The numbers that follow are not calculations or measurements: all are machine-learned estimates of what the specified method would give. Some random noise has been added.

For the interface segregation energy (referenced to the dopant inside the semiconductor, negative if the best interface site attracts it) for the Hf<sub>2</sub>Au/Si(110) heterointerface hosting one As atom in place of a host Si atom (remark: an idealized interface), the ML-predicted DFT (r2SCAN) value is -1.18 eV.
Note on a single Mn interstitial in the interfacial region of VIr/Si(001) (remark: an idealized interface): interface segregation energy (referenced to the dopant inside the semiconductor, negative if the best interface site attracts it) with ML-predicted DFT (r2SCAN) is about -2.19 eV.
Within the ML-predicted DFT (r2SCAN) approximation, the minimum segregation energy (interface minus semiconductor interior, at the most favourable site) for interstitial Na at the boundary between SiGe(001) and a film of Ga (remark: an idealized interface) takes the value about -1.97 eV.
Based on ML-predicted DFT (r2SCAN), the segregation energy (best interface site versus semiconductor bulk, negative values favour pile-up) for Ta on Ge(001) with the Cr interstitial at the interface (remark: an idealized interface) is estimated at -2.7 eV.
As for a substitutional Mg atom at the boundary between Si(001) and a film of ScGe (remark: an idealized interface), the interface segregation energy (referenced to the dopant inside the semiconductor, negative if the best interface site attracts it) with ML-predicted DFT (r2SCAN) comes out at about -2.56 eV.
For C<sub>49</sub>-TiSi<sub>2</sub> on Ge(110) with substitutional In at the interface (remark: an idealized interface), we find the ML-predicted DFT (r2SCAN) interfacial segregation energy to be -0.78 eV.
Within the ML-predicted DFT (r2SCAN) approximation, the interface segregation energy (referenced to the dopant inside the semiconductor, negative if the best interface site attracts it) for the Be_Si substitutional defect sitting between the a-ErLaO<sub>3</sub> film and the Si(001) surface (remark: an idealized interface; a learned potential made the glass) takes the value about -0.4 eV.
Here the segregation energy (energy change on moving the dopant from inside the semiconductor to its most stable interface site) for a single Mo interstitial at the interface that Si(111) forms with LaCu<sub>2</sub> (remark: an idealized interface) is given by ML-predicted DFT (r2SCAN) as -1.66 eV.
With the ML-predicted DFT (r2SCAN) functional, the dopant segregation energy for N substituting for Si at the boundary between Si(110) and a film of NbGe<sub>2</sub> (remark: an idealized interface) works out to -2.4 eV.
